Machine-learning estimates, not calculations

According to ML-estimated DFT (r2SCAN), La migration by the interstitial mechanism in ZnS in F-43m (zinc-blende, charge +3) has a migration barrier of 1.36 eV.
According to ML-estimated hybrid DFT (HSE06), a pair made of Mo on the Ga site and Si on the Ga site in beta-gallia in C2/m, monoclinic has a binding energy E$_b$ for (Mo$_{\mathrm{Ga}}$–Si$_{\mathrm{Ga}}$)$^{+1}$ from Mo$_{\mathrm{Ga}}^{0}$ + Si$_{\mathrm{Ga}}^{+1}$ (> 0 is attractive) of 0 eV.
At the ML-estimated DFT (r2SCAN) level, N migration by the interstitial mechanism in GeO2 in P3121 (α-quartz, charge -3) shows a migration barrier of 1.57 eV.
At the ML-estimated hybrid DFT (HSE06) level, S migration by the interstitial mechanism in SnO2 in P42/mnm (rutile, charge -2) shows a migration barrier of 0.53 eV.
According to ML-estimated hybrid DFT (HSE06), a pair made of Ni on the Hf site and Re on the Hf site in ferroelectric orthorhombic hafnium dioxide has a binding energy E$_b$ for Fermi level in the middle of the gap (> 0 is attractive) of 0.53 eV.
At the ML-hybrid DFT (HSE06) level, O on C's site next to S on C's site in 3C-SiC in F-43m shows a binding energy E$_b$ for (O$_{\mathrm{C}}$–S$_{\mathrm{C}}$)$^{+4}$ from O$_{\mathrm{C}}^{+2}$ + S$_{\mathrm{C}}^{+2}$ (> 0 is attractive) of -1.75 eV.
According to estimated hybrid DFT (HSE06), S on O's site next to Zr on In's site in bixbyite In2O3 in Ia-3 (remark: shallow levels aren't counted) has a (+5/+3) transition level above the valence band of 0.56 eV.
At the ML-predicted hybrid DFT (HSE06) level, a pair made of Be on the Mg site and Sn on the Mg site in rock-salt magnesia (remark: shallow levels aren't counted) shows a (−1/−2) double acceptor level above the valence band of 6.33 eV.
At the ML-predicted hybrid DFT (HSE06) level, a pair made of Pt on the Ge site and the Ge vacancy in zinc-blende Si$_{0.5}$Ge$_{0.5}$ (an ordered alloy) (remark: shallow levels aren't counted) shows a (0/−1) acceptor level above the valence band of 0.38 eV.
According to ML-estimated hybrid DFT (HSE06), Hf on Al's site next to interstitial C in α-Al2O3 in R-3c has a binding energy E$_b$ for (Hf$_{\mathrm{Al}}$–C$_{\mathrm{i}}$)$^{+2}$ from Hf$_{\mathrm{Al}}^{+1}$ + C$_{\mathrm{i}}^{+1}$ (> 0 is attractive) of -0.01 eV.
At the ML-estimated hybrid DFT (HSE06) level, a pair made of Ti on the Sn site and F at an interstitial site in α-stannous oxide shows a binding energy E$_b$ for (Ti$_{\mathrm{Sn}}$–F$_{\mathrm{i}}$)$^{0}$ from Ti$_{\mathrm{Sn}}^{0}$ + F$_{\mathrm{i}}^{0}$ (> 0 is attractive) of 0.27 eV.
At the estimated hybrid DFT (HSE06) level, Mg on Al's site next to Y on Al's site in rhombohedral LaAlO3 in R-3c (remark: shallow levels aren't counted) shows a (+2/+1) double donor level below the conduction band of 5.23 eV.